Estimates for ideal, clean interfaces

{"compound": "V(110) in contact with 4H-structured SiC(10−10)", "method": "surrogate r2SCAN+rVV10", "remark": "this method failed its lab check", "work of separation [J/m²]": 4.53}
{"compound": "YbIn(110)/ZrH2(101) stack", "method": "surrogate r2SCAN+rVV10", "work of separation [J/m²]": 1.8}
{"compound": "ThTe(110)/MoC(11-20) stack", "method": "surrogate r2SCAN+rVV10", "work of separation [J/m²]": 2.83}
{"compound": "CaCd2P2(0001)/GeSb2Te4(0001) stack", "method": "surrogate r2SCAN+rVV10", "work of separation [J/m²]": 0.55}
{"compound": "WC(11-20)/LaOCl(001) stack", "method": "surrogate r2SCAN+rVV10", "remark": "this method failed a lab check: work of separation", "work of separation [J/m²]": 0.59}
{"compound": "Ag2F(10-10)/BaSiO3(001) stack", "method": "surrogate r2SCAN+rVV10", "remark": "this method failed a lab check: work of separation", "work of separation [J/m²]": 1.07}
{"compound": "Ti3O(10-11)/WN(0001) stack", "method": "surrogate r2SCAN+rVV10", "work of separation [J/m²]": 5.72}
{"compound": "Fm-3m PtIn2(111) on Pm-3m PrMg(110)", "method": "surrogate r2SCAN+rVV10", "work of separation [J/m²]": 2.03}